Predictions of a model fitted to DFT for known or invented materials (not first-principles results)

formula; theory; remark; DC dielectric constant
yttrium tantalum oxide glass (Y0.87Ta0.13O1.63); ML-r²SCAN; a learned potential made the glass; 19.3